# Neural-network predictions for materials that may not exist (not calculations)

crystal  space group  system  functional  remark  (1+/0) CTL below the CBM [eV]
Ag$_3$VS$_4$  #215  tungsten-for-vanadium substitution (W$_{V}$)  ML-r2SCAN+rVV10 with HSE06 band edges  further charges may be stable  0.98